Estimates, from a fitted model

Columns: ML-estimated elastic constant C12 [GPa]; ML-estimated volume per atom [Å³]
Cs0.94Rb0.06N3: 11.2 21.4
EuMnNb2O11Sr3: 93 13.19
Bi3LiO8OsSr: 55 14.11
F4LiPr: 57 12.65
KCl0.39Br0.61: 7.0 33.9
Cr6Si5: 75 12.23
Pm2Co2N4O15: 44.2 11.85
RuSi2: 116 13.81
DyHf10Ga2Sn6: 75 21.3
EuI3 (R-3): 7.3 41.1
Gd0.56Y0.44As: 32.0 24.7
Fe3.14Co3.86: 149 11.62
Ir0.95Se0.05S1.95: 95 16.65
C9La2S12: 20.4 21.6
KTa0.92Nb0.08F6: 11.8 16.04
Si0.51Ge0.49: 57 21.2
In0.8Ga0.2: 31.3 25.0
MgAl2: 43.1 18.66
Cr0.12Mn0.88: 59 12.64
CCu2LaSi2: 73 15.56
Ag0.98Hf0.02: 87 17.14
Mg0.97Mn0.03O2H2 (P-3m1): 42.9 8.20
ZrN0.9O0.1: 122 12.06
CdH2 (Fm-3m): 28.0 12.05
Lu6O12W: 120 12.92
Br6Cs2Se: 10.0 34.1
BiF20K4TaTe2: 12.3 16.79
Li2Cr3SnO8: 108 10.05
NaGe2Br9: 5.6 33.2
Co0.41Ni0.59: 124 10.93
Nb0.83Mo0.17: 139 17.55